# Learned estimates of DFT results for possibly hypothetical materials (not calculations)

Formula; Space group; Method; Remark; Result
Ti(IO3)4; P-1; ML-DFT-HSE06; -; predicted band gap 3.81 eV
MgCuO₂; I4₁/amd; ML-GW (G0W0 from r2SCAN); -; predicted band gap 2.24 eV
YZnInTe₃; P2₁/m; ML-r2SCAN+rVV10; -; mean electron effective mass 0.48 m_e
a-SiO₂/a-HfO₂ interface with Na–Yb oxide interlayer (cation ratio 75:25); -; ML-DFT-r2SCAN; "a learned potential made the glass; this method failed a lab check; the HfO2 is largely crystalline"; threshold shift -1.336 V